Estimates from a network trained on simulations for possibly hypothetical materials (not first-principles results):

ML-r2SCAN run on Ba4Mg6Zn2Cu3Ni9 (space group Cmcm) finished: Drude plasma frequency = 2.45 eV
ML-HSE06 run on Na2CoLiH6 (space group P-3m1) finished: predicted bandgap energy = 4.30 eV